formula; space group; method; remark; result
TaNi₂Ga contact on Si (001); -; ML-r2SCAN with HSE06 band edges; this method failed a lab check; n-type Schottky barrier height 0.47 eV
hexagonal MoS₂ (0001)/cubic InP (111)A interface, lattice match 3; -; ML-r2SCAN+rVV10 with HSE06 band edges; -; valence band offset Ev(MoS₂) − Ev(InP) -0.68 eV
SnBiO₃; C2/c; ML-r2SCAN+U and PBEsol+U; -; total (electronic + ionic) dielectric constant 37.8
Zn₂OSe; I4̄2d; ML-r2SCAN+rVV10; -; shear modulus of elasticity 34.3 GPa